Estimates, from a fitted model

For each compound: ML-estimated highest phonon frequency [cm-1]; ML-estimated linear thermal expansivity [10⁻⁶ K⁻¹]; ML-estimated Young modulus [GPa]; ML-estimated Debye temperature [kelvin]; ML-estimated shear modulus [GPa]
CaIr0.4Rh0.6O3, 674 10 172 422 65
PbClN, 1112 23 41.3 166 16.2
O₇SeTeZn₂, 859 13 79 324 29.8
Ba₂CsIO₆, 710 17 72 260 27.5
AlMgSe₃Tl, 411 10 38.7 184 15.1
AgSb₂Yb, 163 16 70 198 26.2
P-62m H₉Na₂Re, 2012 35 31.8 331 13.1
Yb₂Zn₀.₈Ni₀.₂O₄, 666 8 160 386 60
FeMnO₅Sr₂, 728 10 160 444 63
Ga₂NiSe₄, 309 12 54 215 20.7
Mg₅O₁₄Te₂V₂, 945 11 100 432 39.1
O₈P₂S, 1462 22 51 400 21.6
GaMn₂O₅, 749 7.6 169 509 64
O₁₄PtRh₂Ta₄, 866 4.1 232 434 89
Lu₀.₀₇Sc₀.₉₃FeO₃, 672 9 225 592 85
Cr₂FeKSe₈, 316 17 38.2 196 15.1
I₆K₂Pd, 200 41 13.4 110 4.95
Lu₀.₉₉Eu₀.₀₁VO₄, 901 4.6 148 407 55
Bi₂Co₄O₉, 743 11 134 356 51
C2/c CoH6BrO4, 3280 22 36.6 328 14.3
BrFH₄O₄, 2719 41 23.2 262 9.0
K2CdCuCl6, 320 26 26.5 200 9.9
GeIn2Se4, 253 14 43.2 192 17.0
Ce₇Ir₃V₃, 223 11 60 161 22.4
La₂MnS₄, 337 12 77 275 30.7
FeCr₁.₉₅Y₀.₀₅O₄, 681 6.2 172 536 66
ordered Nb₀.₅Ta₀.₅Rb₃S₄, 460 30 21.3 166 8.4
AsMnO₃, 840 9 90 382 35.7
CaICl, 245 25 22.5 167 9.0
Cs₂NaSc₀.₉₉Ti₀.₀₁F₆, 494 28 53 288 21.4
ordered Al₀.₆In₀.₂Ga₀.₂Sb, 334 5.5 70 264 28.2
Ce₅N₂, 343 11 81 223 32.0